Estimated by a model fitted to DFT

crystal & space group & system & method & remark & result \\
\hline
4H-SiC & - & Cl on Si's site next to Mg on Si's site & estimated HSE06 & shallow levels aren't counted & ε(+2/+1) referenced to the valence band edge 0.18 eV \\
YOF & R-3m & Mn migration by the interstitial mechanism, rhombohedral, charge +3 & ML-predicted r2SCAN & - & activation energy for migration 2 eV \\
SrTiO3 & - & Ba(i), q = +2, tetragonal & ML-r2SCAN & - & migration energy 1.61 eV \\
Hf0.5Zr0.5O2 in hafnia's polar orthorhombic form, with Hf and Zr in alternate (001) planes & - & substitutional Ta on the Hf site with Ta at a site normally held by Hf as its nearest neighbour & ML-predicted HSE06 & shallow levels aren't counted & -2/-3 ionization level above the VBM 5.09 eV \\
α-Ge & - & nearest-neighbor pair of Ti in place of one Ge atom and substitutional Cd on the Ge sublattice & ML-predicted HSE06 & shallow levels aren't counted & thermodynamic -1/-2 level above the valence band 0.24 eV \\
m-HfO2 & - & In at a site normally held by Hf directly beside a single C interstitial & ML-HSE06 & shallow levels aren't counted & +3/0 level, VBM-referenced 3.13 eV \\
zinc-blende GaP & F-43m & nearest-neighbour pair of substitutional S on the P site and Cl occupying one P site & ML-predicted HSE06 & - & binding energy (positive if they attract) (Cl_P(+1) + S_P(+1) → Cl_P–S_P(+2)) -0.21 eV \\
rock-salt MgO & - & V_O-Cu_i pair & estimated HSE06 & shallow levels aren't counted & +1/0 thermodynamic level below the CBM 0.57 eV \\